Estimates, from a fitted model

# ML-estimated index of refraction; ML-estimated zero-frequency dielectric constant; ML-estimated highest Γ-point phonon frequency [cm⁻¹]; ML-estimated band gap [eV]; ML-estimated Debye θ [K]
FeF₃.₈H₀.₂Rb₂ is 1.5 7.0 660 3.7 264
TlBrO₄ is 1.8 12.0 830 4.1 176
Li3Co2BiO6 is 2.4 20.2 639 1.3 410
Mg0.8633Ba0.0087Ni0.983Sr0.147C2O6 is 1.7 7.3 1488 4.5 601
Zn₄SiS₆ is 2.3 9.0 533 3.6 331
Br4Pt is 2.6 5.5 250 1.3 126
Bi4HgTe7 is 6.1 98 137 0.21 146
Eu₀.₉₅Zn₁.₉₂Sc₀.₀₈P₂ is 3.3 17.6 302 1.2 327
Rb₂Mg₂(SeO₄)₃ is 1.6 6.6 981 5.1 330
Ba₉Ge₉N₂₀Zn₃ is 2.3 15.7 806 2.7 374
FeTeO3 is 2.2 14.3 741 2.9 338
NH₄CaF₂.₅₅Cl₀.₄₅ (space group Pm-3m, No. 221) is 1.5 7.3 2498 7.7 403
Mg3Ga2Si3O12 is 1.7 12.5 1024 6.7 696
Ni₂SiH₂O₅ is 1.8 7.0 2475 4.1 556
NaAl(SO4)2 (space group P321) is 1.5 6.4 1300 8.2 489
LaTiCuF9 is 1.5 7.8 721 3.7 310
N2H12CuBr4S2 is 1.8 6.1 2856 2.4 215
CsGaSnO₄ is 1.7 8.0 824 4.2 278
BaLa₂Br₆Cl₂ is 1.9 9.7 203 5.8 184
BeTlSb is 4.3 27.5 429 0.48 184
Na₄HgAs₂ is 2.8 10.8 266 1.2 205
(NH₄)₂PtF₆ is 1.5 4.99 2630 3.9 295
Ti₀.₉₇Mn₀.₀₃O₂ is 2.6 58 822 3.1 741
cesium hexachlorotitanate(III) (Cs₃TiCl₆) is 1.6 6.5 317 2.2 145
SmSc₂HO₄ is 2.1 19.6 1037 4.4 520
KNa1.8Li0.2FeF6 is 1.4 6.7 592 3.9 374
V2Zn2PdO8 is 2.2 11.6 873 1.9 402
Zn₃Bi₂(GeO₄)₃ is 1.9 12.4 863 3.4 324
Na₃PrCl₆ is 1.6 7.2 253 6.2 231
DyH2FO2 is 1.7 11.3 2600 6.5 407
Mn₀.₉₈Mg₀.₀₀₉₆Zn₀.₀₀₀₄Ca₀.₀₁CO₃ is 1.8 8.4 1434 5.1 529
Bi₃Mn₅F₁₉ (space group I4cm, No. 108) is 1.6 12.3 506 4.5 308